# Properties predicted by machine learning for materials that may not exist (not calculations)

Within ML-r2SCAN, monoclinic Ca2CuSn2 (space group #12) is found to have a mean interband ε2 from 800 to 2500 nm of 11.4. tetragonal Sc3Ir4Zn (space group #123) was studied in ML-r2SCAN, where its mean interband ε2 from 800 to 2500 nm equals 30.9. Within ML-r2SCAN, tetragonal LaRh2InSb (space group #129) is found to have a mean interband ε2 from 800 to 2500 nm of 29.5. Within ML-r2SCAN, Mg3WAg4 (space group I4/mmm) is found to have a mean interband ε2 from 800 to 2500 nm of 42.0. Within ML-r2SCAN, tetragonal BaZnCu3As3Au8 (space group #123) is found to have a mean interband ε2 from 800 to 2500 nm of 29.5. Hf2MnGa (space group R3m) was studied in ML-r2SCAN, where its mean interband ε2 from 800 to 2500 nm equals 33.1. Sc8PdAu2 (space group C2/m) was studied in ML-r2SCAN, where its mean interband ε2 from 800 to 2500 nm equals 35.2. Within ML-r2SCAN, Sc4Ag5Te4 (space group R3m) is found to have a mean interband ε2 from 800 to 2500 nm of 14.6. tetragonal La2Fe5 (space group #141) was studied in ML-r2SCAN, where its mean interband ε2 from 800 to 2500 nm equals 42.4. monoclinic Au8GaP2 (space group #12) was studied in ML-r2SCAN, where its mean interband ε2 from 800 to 2500 nm equals 49.3. Within ML-r2SCAN, orthorhombic VZrSe4 (space group #38) is found to have a mean interband ε2 from 800 to 2500 nm of 8.4. Within ML-r2SCAN, orthorhombic YbPtGaAl (space group #62) is found to have a mean interband ε2 from 800 to 2500 nm of 41.4. Ca2Mn7B3 (space group P6/mmm) was studied in ML-r2SCAN, where its mean interband ε2 from 800 to 2500 nm equals 32.2. cubic SrCu7O12 (space group #204) was studied in ML-r2SCAN, where its mean interband ε2 from 800 to 2500 nm equals 16.3. orthorhombic La6NiZn5 (space group #71) was studied in ML-r2SCAN, where its mean interband ε2 from 800 to 2500 nm equals 36.8. rhombohedral Sc2AuRu16 (space group #160) was studied in ML-r2SCAN, where its mean interband ε2 from 800 to 2500 nm equals 85.8. Within ML-r2SCAN, tetragonal VNiCuGa (space group #99) is found to have a mean interband ε2 from 800 to 2500 nm of 36.2. Within ML-r2SCAN, cubic PdIn5S8 (space group #216) is found to have a mean interband ε2 from 800 to 2500 nm of 2.9. tetragonal La2Ni3PdMg4 (space group #115) was studied in ML-r2SCAN, where its mean interband ε2 from 800 to 2500 nm equals 40.2. tetragonal ordered YAl0.5Ga1.5NiPd (space group #115) was studied in ML-r2SCAN, where its mean interband ε2 from 800 to 2500 nm equals 35.7. Within ML-r2SCAN, orthorhombic HfCoRhIn (space group #47) is found to have a mean interband ε2 from 800 to 2500 nm of 22.2. Within ML-r2SCAN, cubic MgAuZn4 (space group #216) is found to have a mean interband ε2 from 800 to 2500 nm of 39.3. rhombohedral LaScGe2 (space group #166) was studied in ML-r²SCAN+rVV10, where its mean interband ε2 from 800 to 2500 nm equals 25.2. Within ML-r²SCAN+rVV10, hexagonal Mn5Sb3 (space group #193) is found to have a mean interband ε2 from 800 to 2500 nm of 29.3.